About these data: all values are estimated by a machine-learned model of the named method and are neither calculated nor measured. Some random noise has been added.

When an extra Pd atom between lattice sites immediately neighbouring Be at a site normally held by Ge in germanium is treated with estimated HSE06, the pair binding energy (energy of the isolated neutral defects minus that of the neutral pair) is 1.3 eV.
What does estimated HSE06 give for the association energy (energy released on pairing, with all species neutral) of the nearest-neighbour pair of one Cu atom in an interstitial position and the Zn_i defect in germanium? 0.98 eV.
This section concerns one vanadium atom in an interstitial position added to a vacancy with two In on neighbouring lattice sites in silicon, whose interstitial detachment energy (cost of moving the added interstitial far from the cluster, all species neutral) in estimated HSE06 is about 1.6 eV.
For the vacancy-centred ZnGaV cluster in Si, the full dissociation energy (cost of separating the cluster into a vacancy and individual dopants, all neutral) at the estimated HSE06 level of theory is 3.11 eV.
System: Mn at an interstitial site bound to the dopant-decorated vacancy MgV in silicon; functional: estimated HSE06; interstitial detachment energy (cost of moving the added interstitial far from the cluster, all species neutral): 2.78 eV.
We report the estimated HSE06 interstitial-to-cluster binding energy for germanium containing the Co_i defect attached to a vacancy whose nearest neighbours include one B (remark: all defects neutral) as 3.9 eV.
Note that the estimated HSE06 pair binding energy for a single Cu interstitial adjacent to a substitutional B atom in germanium (remark: all defects neutral) is 0.9 eV.
In the estimated HSE06 description of the Cr interstitial attached to the vacancy-centred Te2V cluster in silicon, the trap binding energy (last interstitial only, all species neutral, positive if trapped) is 1.38 eV.
With the estimated HSE06 functional, the cluster binding energy (isolated neutral vacancy and dopants minus the neutral cluster) for a vacant site bordered by two Al and one B in substitutional positions in germanium works out to about 0.6 eV.
System: a vacancy decorated with one As and three Ga on adjacent substitutional sites in Ge (remark: all defects neutral); functional: estimated HSE06; cumulative binding energy: 2.98 eV.
For reference, the estimated HSE06 overall binding energy for a vacancy decorated with one In and three Be on adjacent substitutional sites in germanium (remark: all defects neutral) is 2.44 eV.
System: an interstitial Cl atom immediately neighbouring one Cr atom in an interstitial position in Si (Fd-3m); functional: estimated HSE06; binding energy (separated minus paired, all defects neutral): about 0.6 eV.
Note that the estimated HSE06 neutral-pair binding energy for the Zn interstitial in the first coordination shell of one Ga atom in place of a host Ge atom in Ge (Fd-3m) is 1.4 eV.
Based on estimated HSE06, the pairing energy (isolated neutral defects minus neutral pair, positive if bound) for a complex of an extra Co atom between lattice sites and an interstitial Zn atom at nearest-neighbour separation in germanium is estimated at 0.9 eV.
In this work, the neutral complex binding energy for Se at a site normally held by Ge directly beside O at an interstitial site in SiGe at the estimated HSE06 level is 1.42 eV.
This section concerns the first-neighbour pair formed by P on the Ge sublattice and interstitial Ru in SiGe (F-43m), whose defect binding energy (pair and separate parts all uncharged, positive means bound) in estimated HSE06 is about 0.91 eV.
Our estimated HSE06 estimate of the neutral-state binding energy for the nearest-neighbour pair of the vanadium-on-Si substitution and the B_Ge substitutional defect in SiGe (F-43m) is 1.4 eV.
The estimated HSE06 number for the attachment energy (one extra neutral interstitial joining a neutral cluster, positive if bound) of the F_i defect added to a single BiV defect in silicon is 2.39 eV.
